ML estimates for materials that may not exist:

[ML-r2SCAN+U] BaTa2Fe2W3O11 (P3_121): mean electron mass = 3.4 m_e
[ML-r2SCAN with HSE06's shift] 57.1TiO2–33HfO2–9.9Nb2O5 glass (mol%) (remark: a learned potential made the glass; this method failed a lab check): estimated Tauc gap = 4.13 eV